* Sc3Rh3GaAs2 (P-62m, hexagonal): ML-DFT (r2SCAN) interband ε2 (1 eV) 18